Estimates from a network trained on simulations for materials that may not exist (not first-principles results)

Within ML-r2SCAN meta-GGA, the (211) surface of IrPd2Sb6 [Pm-3m] is found to have an E$_{vac}$ − E$_F$ of 4.59 eV.